crystal	functional	remark	ΔE$_f$ [eV atom⁻¹]
Se$_{78}$Si$_{22}$ glass	ML-r²SCAN+D3	a learned potential made the glass	-0.23
SiO$_2$-SrO-MgO glass (molar ratio 59:36:5)	ML-r²SCAN	a learned potential made the glass	-3.09
amorphous Al51Sc29Ge20 oxide	ML-r²SCAN	a learned potential made the glass	-3.05
amorphous Si53Ti35Sc12 oxide	ML-r²SCAN	a learned potential made the glass	-3.02
Se$_{39}$Sb$_{25}$As$_{22}$Ge$_{14}$ glass	ML-r²SCAN+D3	a learned potential made the glass	-0.05
Te$_{74}$Ge$_{18}$Se$_8$ glass	ML-r²SCAN+D3	a learned potential made the glass	0.06
Te$_{51}$As$_{43}$Se$_6$ glass	ML-r²SCAN+D3	a learned potential made the glass	0.11
Ge$_{0.7}$Al$_{0.19}$Ta$_{0.11}$O$_{1.76}$N$_{0.13}$ glass	ML-r²SCAN	a learned potential made the glass	-2.26
Si$_{0.71}$Al$_{0.19}$La$_{0.1}$O$_{1.03}$N$_{0.55}$ glass	ML-r²SCAN	a learned potential made the glass	-2.32
Se$_{40}$Ge$_{35}$Sb$_{14}$S$_{11}$ glass	ML-r²SCAN+D3	a learned potential made the glass	-0.11
Si$_{0.76}$Sc$_{0.13}$Ta$_{0.11}$O$_{1.65}$N$_{0.23}$ glass	ML-r²SCAN	a learned potential made the glass	-2.73
Se$_{51}$As$_{16}$Te$_{14}$S$_{10}$Sb$_9$ glass	ML-r²SCAN+D3	a learned potential made the glass	-0.01
amorphous As23Sb25Si9Te43	ML-r²SCAN+D3	a learned potential made the glass	0.05
Al$_2$O$_3$-SiO$_2$-Y$_2$O$_3$ glass (molar ratio 35:57.1:7.9)	ML-r²SCAN	a learned potential made the glass	-3.11
Se$_{52}$Ge$_{28}$Ta$_{13}$Sb$_7$ glass	ML-r²SCAN+D3	a learned potential made the glass	-0.34
Y$_2$O$_3$-SiO$_2$-MgO glass (molar ratio 37:47.9:15.1)	ML-r²SCAN	a learned potential made the glass	-3.42
SrO-SiO$_2$-Al$_2$O$_3$ glass (molar ratio 50.8:38.7:10.5)	ML-r²SCAN	a learned potential made the glass	-3.19
SiO$_2$-La$_2$O$_3$ glass (molar ratio 87:13)	ML-r²SCAN	a learned potential made the glass	-3.10
Si$_{0.71}$La$_{0.2}$Ti$_{0.09}$O$_{1.53}$N$_{0.25}$ glass	ML-r²SCAN	a learned potential made the glass	-2.81
amorphous Si58Mg31Sr11 oxide	ML-r²SCAN	a learned potential made the glass	-2.99
amorphous Sr50Se27Al23 oxide	ML-r²SCAN	a learned potential made the glass	-2.72
amorphous La42Si35Ti23 oxide	ML-r²SCAN	a learned potential made the glass	-3.35
TiO$_2$-doped SiO$_2$ glass (15 mol% TiO$_2$)	ML-r²SCAN	a learned potential made the glass	-2.94
Se$_{62}$Ge$_{23}$Te$_{15}$ glass	ML-r²SCAN+D3	a learned potential made the glass	-0.10
Si$_{0.51}$Y$_{0.49}$O$_{1.09}$N$_{0.44}$ glass	ML-r²SCAN	a learned potential made the glass	-2.79
Se$_{42}$As$_{36}$Te$_{12}$Ge$_{10}$ glass	ML-r²SCAN+D3	a learned potential made the glass	-0.02
Sr$_{0.63}$Te$_{0.37}$O$_{1.17}$N$_{0.13}$ glass	ML-r²SCAN	a learned potential made the glass	-2.22
Se$_{42}$As$_{34}$Te$_{15}$Ge$_9$ glass	ML-r²SCAN+D3	a learned potential made the glass	-0.02
Ge$_{60}$Te$_{36}$As$_4$ glass	ML-r²SCAN+D3	a learned potential made the glass	0.07
Ge$_{20}$Sb$_{10}$Te$_{70}$ glass	ML-r²SCAN+D3	a learned potential made the glass	0.05
S$_{57}$Se$_{23}$As$_{13}$Si$_7$ glass	ML-r²SCAN+D3	a learned potential made the glass	-0.09
Si$_{0.45}$Ta$_{0.39}$Sc$_{0.16}$O$_{1.1}$N$_{0.68}$ glass	ML-r²SCAN	a learned potential made the glass	-2.24